Machine-learning estimates, not calculations

{"compound": "orthorhombic CsPbBr₃(010) covered by BaHfN₂(001)", "method": "ML-predicted r2SCAN+rVV10", "work of separation [J m⁻²]": 0.73}
{"compound": "Na₃Sb(0001) covered by CoB(001)", "method": "ML-predicted r2SCAN+rVV10", "remark": "this method failed a lab check: work of separation", "work of separation [J m⁻²]": 1.42}
{"compound": "Fm-3m DyH2(111) on Cmcm BaPd(010)", "method": "ML-predicted r2SCAN+rVV10", "work of separation [J m⁻²]": 0.82}
{"compound": "CuBr(111)A covered by HoAs(100)", "method": "ML-predicted r2SCAN+rVV10", "remark": "this method failed a lab check: work of separation", "work of separation [J m⁻²]": 0.88}
{"compound": "NaInS₂(101̄4) covered by ScF₃(110)", "method": "ML-predicted r2SCAN+rVV10", "work of separation [J m⁻²]": 0.46}
{"compound": "CrB(010) covered by Y₃Ge₅(001)", "method": "ML-predicted r2SCAN+rVV10", "work of separation [J m⁻²]": 4.47}
{"compound": "MgBr₂(0001) covered by LaPb₃(111)", "method": "ML-predicted r2SCAN+rVV10", "remark": "this method failed a lab check: work of separation", "work of separation [J m⁻²]": 0.26}
{"compound": "B₂O₃(011̄1) covered by Li(110)", "method": "ML-predicted r2SCAN+rVV10", "remark": "this method failed a lab check: work of separation", "work of separation [J m⁻²]": 0.9}